Source of all values: a machine-learned model estimating the named method's output, not calculations or measurements. Some random noise has been added.

At the ML-predicted r2SCAN meta-GGA level, the interfacial work of separation (both surfaces relaxed, impurity retained by the one that binds it more strongly) for Nb(110) deposited over a sheet density of 6.6e14 H atoms per cm² on HfSi(210) (remark: not checked against measurements) is about 3.1 J m-2.
Result for Nb substituting for Ge neighboring Pd substituting for Ge (Nb_{Ge}–Pd_{Ge}) in zinc blende SiGe (F-43m, No. 216, atomically ordered alloy), ML-predicted HSE06 hybrid DFT level, binding energy for neutral defects (positive means attraction): 0.9 eV.
In this work, the best-site segregation energy for the Hf₂Au/Si(110) heterointerface hosting As on a host lattice site (remark: an idealized interface) at the ML-predicted r2SCAN meta-GGA level is about -1.3 eV.
The ML-predicted r2SCAN+rVV10 relaxed separation energy per unit area for Ru(0001) in contact with LiF(001) across an interface containing 5.8 atoms/nm² of N (remark: this method failed a lab check: a work of adhesion's change between two substrates) is 0.4 J m-2.
